Machine-learning estimates, not calculations

{"formula": "Fd-3m YPt2(110) on R-3m SrCN2(01-12)", "xc": "ML-r2SCAN+rVV10", "remark": "this method failed a lab check: work of separation", "work of separation [J/m²]": 1.19}